Within ML-r²SCAN+rVV10, BL Co$_{3}$Se$_{2}$O$_{6}$I$_{2}$ (remark: this method failed a lab check) is found to have a work of separation of 0.279 J/m^2.

BL Bi$_{2}$TeSe$_{2}$ was studied in ML-r²SCAN+rVV10 (remark: this method failed a lab check), where its work of separation equals 0.291 J/m^2.